These calculated values have been blurred a little, so none is exact

* 4H-SiC [P63mc], N on C's site next to N on C's site: approximate hybrid DFT (HSE06) (remark: N_C–N_C(+1) may not be converged) transition level above valence band (+1/0) 2.22 eV
* β-trisilicon tetranitride, Ti_Si-v_N pair: approximate hybrid DFT (HSE06) transition level above valence band (+1/0) 2.06 eV
* A-type lanthanum sesquioxide, v_O-v_O pair: approximate hybrid DFT (HSE06) transition level above valence band (+1/0) 4.82 eV
* monoclinic HfO2 [P21/c], Sc on Hf's site next to interstitial F: approximate hybrid DFT (HSE06) (remark: Sc_Hf–F_i(0) can rearrange into a lower defect; the host may rearrange around Sc_Hf–F_i(0); the host may rearrange around Sc_Hf–F_i(-1); Sc_Hf–F_i can rearrange into a lower defect) transition level above valence band (0/-1) 1.9 eV